Output of a DFT surrogate for possibly hypothetical materials (not first-principles results):

According to ML-r2SCAN+rVV10, the bixbyite Dy₂O₃(110)/cubic BaSnO₃(110) interface (remark: this method failed a lab check) has a work of separation of 1.56 J/m². According to ML-r2SCAN+rVV10, P-4m2 HgCdTe2(100) [zincblende (110)] on Cmce LaOS(111) (remark: this method failed a lab check) has a work of separation of 0.49 J/m². At the ML-r2SCAN+rVV10 level, the tetragonal Pt₂Si(101)/tetragonal CdZnTe₂(100) [zincblende (110)] interface (remark: this method failed a lab check) shows a work of separation of 1.09 J/m². At the ML-r2SCAN+rVV10 level, the tetragonal ZrS(001)/cubic KMgF₃(100) interface (remark: this method failed a lab check) shows a work of separation of 0.41 J/m². At the ML-r2SCAN+rVV10 level, Fm-3m Pt(111) on F-43m AlP(100) (remark: this method failed a lab check) shows a work of separation of 3.54 J/m². According to ML-r2SCAN+rVV10, the trigonal Co₂AlSi₂(011̄1)/cubic LaAlO₃(100) interface (remark: this method failed a lab check) has a work of separation of 1.82 J/m². At the ML-r2SCAN+rVV10 level, the orthorhombic SrBi₂Ta₂O₉(100)/orthorhombic Sr₂Nb₂O₇(010) interface (remark: this method failed a lab check) shows a work of separation of 0.92 J/m². At the ML-r2SCAN+rVV10 level, the tetragonal CdSnP₂(110)/hexagonal AlN(0001)A interface (remark: this method failed a lab check) shows a work of separation of 2.05 J/m². According to ML-r2SCAN+rVV10, P-3m1 TiSe2(0001) on P41212 SiO2(101) (remark: this method failed a lab check) has a work of separation of 0.74 J/m². According to ML-r2SCAN+rVV10, the tetragonal BaMoO₄(101)/hexagonal MoSe₂(0001) interface (remark: this method failed a lab check) has a work of separation of 0.29 J/m². At the ML-r2SCAN+rVV10 level, the cubic Y₂O₃(110)/orthorhombic NiFe₂O₄(100) [spinel (110)] interface (remark: this method failed a lab check) shows a work of separation of 2.03 J/m². According to ML-r2SCAN+rVV10, the cubic VN(100)/orthorhombic AlInN₂(100) [wurtzite (11-20)] interface (remark: this method failed a lab check) has a work of separation of 1.85 J/m². At the ML-r2SCAN+rVV10 level, the tetragonal PrOBr(001)/trigonal CaMg₂N₂(0001) interface (remark: this method failed a lab check) shows a work of separation of 0.30 J/m². According to ML-r2SCAN+rVV10, the MAX-phase Zr₂InN(0001)/orthorhombic NbB(010) interface, coincidence cell 3 (remark: this method failed a lab check) has a work of separation of 4.40 J/m². At the ML-r2SCAN+rVV10 level, the hexagonal Cr₂AlC(0001)/trirutile ZnSb₂O₆(100) interface (remark: this method failed a lab check) shows a work of separation of 3.98 J/m². According to ML-r2SCAN+rVV10, the antifluorite Na₂O(110)/trigonal Te(101̄0) interface (remark: this method failed a lab check) has a work of separation of 0.63 J/m².